According to ML-r2SCAN+rVV10, h-BN monolayer contacted by titanium diselenide has an unrelaxed W$_{sep}$ of 0.26 J m⁻².
According to ML-r2SCAN+rVV10, cubic yttrium dihydride (111) deposited on titanium dioxide (101) (P4$_2$/mnm) (remark: this method failed a lab check) has a work of separation W$_{sep}$ of 1.90 J m⁻².
At the ML-r²SCAN level, ZrSn$_2$O$_4$ (space group P2$_1$/c, monoclinic) shows an isotopically pure average lattice thermal conductivity at room temperature (r2SCAN, BTE) of 3.8 W/m-K.
At the ML-HSE level, LaSmAlGaO$_6$ (space group Pnma, orthorhombic) (remark: without LO-TO splitting) shows a highest-frequency Γ mode without LO–TO splitting of 761 cm^-1.
At the ML-r2SCAN+rVV10 with HSE06 band edges level, gallium(II) sulfide monolayer contacted by zinc(0001) (remark: this method failed a lab check) shows an E$_c$ − E$_F$ at the interface of 0.64 eV.
At the ML-HSE06 + SOC level, In$_{0.3125}$Ga$_{0.6875}$As$_{0.3125}$Sb$_{0.6875}$/In$_x$Al$_{1-x}$As (x = 0.9375) on GaSb(001) (remark: this method failed a lab check) shows a valence band offset E$_v$(In$_{0.3125}$Ga$_{0.6875}$As$_{0.3125}$Sb$_{0.6875}$) − E$_v$(In$_{0.9375}$Al$_{0.0625}$As) of 0.48 eV.
At the ML-r²SCAN level, RbSrBr3 (space group P63/m) shows a hole mass of 4.9 m0.
At the ML-r2SCAN with HSE06 band edges level, substitutional nitrogen on the oxygen site (N$_{O}$) in yttrium oxysulfide (Y$_2$O$_2$S) (space group P$\bar{3}$m1, trigonal) (remark: further charges may be stable) shows a (0/-) thermodynamic transition level above the valence band edge of 1.13 eV.